All results below come from a machine-learned surrogate that estimates what the named method would give; none is a calculation or measurement. Some random noise has been added.

Entry for Cr(110) in contact with lithium niobate-type LiTaO3(10-10) across an interface containing a sheet density of 9.2e14 S atoms per cm² (remark: this method failed a lab check: a work of adhesion's change between two substrates): surrogate r2SCAN+rVV10 work of adhesion (energy per area to part the interface into relaxed surfaces, leaving the impurity where the energy is lower) = 0.3 J/m².
Property: dopant segregation energy (best interface site relative to the semiconductor interior, negative if the interface is preferred); system: In occupying one Si site at the interface of Ca (fcc) on Si(111) (remark: an idealized interface); surrogate r2SCAN value: -1.1 eV.
Using surrogate HSE06, we find that the complex binding energy (sum of the two neutral formation energies minus that of the neutral pair) for the Bi-on-Ge substitution and N at an interstitial site on neighbouring sites in germanium is 0.8 eV.
For the segregation energy (minimum dopant energy over interface sites minus its energy within the semiconductor) for an extra Ti atom between lattice sites at the interface of Si(001) with an overlayer of Pb (remark: an idealized interface), the surrogate r2SCAN value is about -0.6 eV.
The surrogate r2SCAN+rVV10 relaxed work of separation for the Ta(110)/N-ended Ta2N(11-21) (ε-Fe2N structure) boundary decorated with H at a dose of 3.9e14 cm^-2 (remark: this method has passed no lab check, and failed one on pairs that react) is about 3.64 J/m2.
The surrogate r2SCAN interface segregation energy for one H atom in an interstitial position at the junction of amorphous TiO2 and Ge(001) (remark: an idealized interface; a learned potential made the glass) is about -2.45 eV.
